These calculated values have been blurred a little, so none is exact

germanium, nearest-neighbor pair of an extra, interstitial F atom and substitutional Ga on the Ge sublattice; approximate HSE06; complex binding energy with E_F at mid-gap: 0.29 eV
zinc-blende AlAs, nearest-neighbor pair of carbon at an arsenic site and a beryllium atom occupying an aluminum site; approximate HSE06; binding energy when E_F lies at the conduction band's bottom: -0.68 eV
zircon, ZrSiO4, P on Si's site next to P on Si's site; approximate HSE06; binding energy (positive if they attract) (Fermi level at the valence band's top): -0.39 eV
diamond cubic Si, S atom occupying a Si site paired with an O atom at an interstitial site; approximate HSE06; +1/0 level below the conduction band minimum: 0.24 eV
cubic BN, S_N-V_B pair; approximate HSE06 (remark: S_N–v_B(0) has rearranged away from the named sites); neutral-state association energy: 7.77 eV
α-quartz SiO2 (P3221), complex of As at a Si site and interstitial O; approximate HSE06 (remark: the host may rearrange around As_Si–O_i(-3); As_Si–O_i(-3) may not be converged); stabilization energy of the pair in As_Si(-1) + O_i(-2) → As_Si–O_i(-3): -0.51 eV
monoclinic ZrO2, Cl on O's site next to interstitial F; approximate HSE06 (remark: F_i can rearrange into a lower defect); pair binding energy for a Fermi level at mid-gap: 0.88 eV
beta-Ga2O3, vacancy on the O site beside Ge on the Ga site; approximate HSE06 (remark: Ge_Ga–v_O(+3) has rearranged away from the named sites); binding energy (Fermi level at the host's own trapped hole's level): -0.3 eV
o-HfO2 (Pca21), Ta on Hf's site next to Y on Hf's site; approximate HSE06 (remark: some electrons of Ta_Hf–Y_Hf(-5) may be the host's own; Ta_Hf–Y_Hf(-5) may not be converged; some electrons of Ta_Hf–Y_Hf(-6) may be the host's own; Ta_Hf–Y_Hf(-6) may not be converged); energy of the -5/-6 transition above the valence band top: 5.39 eV
cubic Y2O3 (Ia-3), nearest-neighbor pair of a missing yttrium atom and calcium replacing an yttrium atom; approximate HSE06 (remark: the host may rearrange around Ca_Y–v_Y(0); the host may rearrange around v_Y(+1)); defect-pair binding energy for Ca_Y(-1) + v_Y(+1) → Ca_Y–v_Y(0): 0.98 eV
zinc-blende InP, Cd on the In site paired with a P atom occupying an In site; approximate HSE06; +1/0 ionization level above the VBM: 1.51 eV
HfZrO4 (Pc), nearest-neighbor pair of a vacant Zr site and a V_O vacancy, an ordered alloy; approximate HSE06; -2/-3 level, VBM-referenced: 4.71 eV
orthorhombic YF3, interstitial Au atoms with charge -1; approximate r2SCAN; hopping barrier for long-range diffusion (in all three dimensions): 0.98 eV
zinc-blende GaAs, Be_Ga-Cu_Ga complex; approximate HSE06; energy gain upon Be_Ga(-1) + Cu_Ga(-1) → Be_Ga–Cu_Ga(-2): -0.03 eV
wurtzite AlN, Ge-on-Al substitution with a single Al vacancy as its nearest neighbour; approximate HSE06; 0/-1 charge-state transition energy above the VBM: 1.65 eV
hexagonal La2O3 (P-3m1), Sr_La-Y_La complex; approximate HSE06; charge-conserving binding energy for Sr_La(-1) + Y_La(0) → Sr_La–Y_La(-1): -0.23 eV